formula & symmetry & system & functional & remark & result \\
\hline
Hg$_x$Zn$_{1-x}$S (x = 0.375)/Zn$_x$Mg$_{1-x}$S (x = 0.3125) heterojunction on AlP(001) & - & - & ML-HSE06 + SOC & this method failed a lab check & band offset CBM(second layer) − CBM(first layer) 1.20 eV \\
Au$_4$Pt$_3$Pd$_3$Bi$_4$Sc$_6$ & P4/mmm & - & ML-r²SCAN+rVV10 & - & K$_0$ 114 GPa \\
PbFeSeO6 & C2 & - & ML-r2SCAN & - & electron band mass 2.58 m0 \\
Na$_3$OI & Pm$\bar{3}$m & - & ML-r²SCAN, quasi-harmonic to first order & - & r2SCAN-calculated average linear thermal expansivity at T = 300 K 28.9 ppm/°C \\
Mg2CdS3 & Cmc21 & (010) surface & ML-r2SCAN & - & γ$_{surf}$ 0.56 J m⁻² \\
AuAsO$_4$ & C2/c & interstitial H ($\mathrm{H_{i}}$) & ML-r²SCAN with HSE06 band edges & further charges may be stable & (+/0) donor level above the valence band 2.22 eV \\
Mn$_2$Y$_2$Se$_5$ & P$\bar{3}$m1 & - & ML-r²SCAN+U & - & formation enthalpy -1.60 eV atom⁻¹ \\
Zr(0001) on LaOCl(001) (matlockite structure) & - & - & ML-r²SCAN+rVV10 & this method failed a lab check & work of separation 0.93 J m⁻² \\